Estimated by a model fitted to DFT

TiAl (001)/BaO$_2$ (001) was studied in ML-predicted r²SCAN+rVV10 (remark: this method failed a lab check: work of separation), where its work of separation equals 6.56 J/m².

Within ML-predicted r²SCAN+rVV10, CuAlSe$_2$ (110)/CdTe (100) is found to have a work of separation of 0.29 J/m².

RbH (110)/Na$_3$PaF$_8$ (110) was studied in ML-predicted r²SCAN+rVV10, where its work of separation equals 0.67 J/m².

KF (100)/NiSi$_3$P$_4$ (100) was studied in ML-predicted r²SCAN+rVV10, where its work of separation equals 0.21 J/m².

Within ML-predicted r²SCAN+rVV10, Fm-3m LuS(100) on Pm-3m YbIn(100) is found to have a work of separation of 1.47 J/m².

Within ML-predicted r²SCAN+rVV10, TiAl (101) on a NiSi (210) substrate (remark: this method has passed no lab check, and failed one on pairs that react) is found to have a work of separation of 3.34 J/m².

Within ML-predicted r²SCAN+rVV10, BiSe$_2$ (100)/Sb$_2$Se$_3$ (100) is found to have a work of separation of 0.45 J/m².

Within ML-predicted r²SCAN+rVV10, Rh (111) on a SrO (110) substrate (remark: this method failed a lab check: a work of adhesion's change between two substrates) is found to have a work of separation of 1.55 J/m².

Within ML-predicted r²SCAN+rVV10, ZnGa$_2$O$_4$ (111)/Ba$_2$BiSbO$_6$ (0001) is found to have a work of separation of 2.48 J/m².

P21/c Ag2SiS3(10-1) on P63/mmc ScAl3C3(0001) was studied in ML-predicted r²SCAN+rVV10, where its work of separation equals 1.5 J/m².

Within ML-predicted r²SCAN+rVV10, TiAl (101) on a 4H-type SiC (11−20) substrate (remark: this method failed its lab check) is found to have a work of separation of 3.57 J/m².

MgPd (110)/Ac (111) was studied in ML-predicted r²SCAN+rVV10, where its work of separation equals 2 J/m².